Properties predicted by machine learning for real and hypothetical materials (not first-principles results)

- amorphous Ti90Ba10 oxide: ML-r2SCAN (remark: a learned potential made the glass) static dielectric constant ε0 29.0
- hexagonal SrSnZr3O9 [#188], Sr hopping between interstitial positions, ion charge: 2, path: the easiest: ML-HSE06 on a learned potential's paths diffusion energy barrier 2.13 eV
- amorphous Hf0.9Si0.1O2 on GaN: ML-r2SCAN with hybrid band edges (remark: a learned potential made the glass; this method failed a lab check) conduction-edge offset (Hf0.9Si0.1O2 relative to GaN) 2.10 eV
- orthorhombic Cr2GeAs [#31]: ML-r2SCAN predicted band gap 0.00 eV
- Er5Si3 on Si(001), with segregated Sb: ML-r2SCAN with HSE06 band edges (remark: this method failed a lab check; 4f levels left out) electron barrier height 0.24 eV
- rhombohedral Ir2Au3 [#166]: ML-r2SCAN bulk elastic modulus 211 GPa
- rhombohedral Al7Zr8N16(10-14) surface [#166]: ML-PBEsol surface energy per unit area 1.88 J m⁻²
- Hf3Zr13 [Amm2], (311) surface: ML-r2SCAN E_vac − EF 3.54 eV
- tetragonal InRhVO6(1 0 0) surface [#115]: ML-r2SCAN E_vac − EF 6.65 eV
- HfC deposited on ZnO (10-10): ML-r2SCAN specific interfacial energy -1.82 J m⁻²
- melt-quenched amorphous Zr–Si–O–N (25.8 at.% Zr, 12.7 at.% Si, 30.8 at.% O and 30.8 at.% N): ML-r2SCAN+rVV10 (remark: a learned potential made the glass) mass density ρm 4.81 g/cm3
- trigonal TaNbC(11-20) surface [#156]: ML-r2SCAN energy of chlorine adsorption with the regularized-restored SCAN (r²SCAN) functional -2.97 eV
- Na deposited on ZnO (000-1): ML-r2SCAN specific interfacial energy -0.59 J m⁻²
- melt-quenched amorphous Mg–La–Si–O (21.1 at.% Mg, 11 at.% La, 10.1 at.% Si and 57.8 at.% O): ML-r2SCAN (remark: a learned potential made the glass) predicted electronic gap counting tail states 4.12 eV
- LaIn(PO4)2 [C2/c]: ML-r2SCAN (remark: without LO-TO splitting) highest optical phonon frequency at Γ 1151 cm⁻¹
- orthorhombic Ca2V2O7 (calcium pyrovanadate) [#43], one calcium and one vanadium atom with their lattice sites swapped, charge: 0: ML-r2SCAN formation energy of a pair of neighbouring anti-site defects 4.07 eV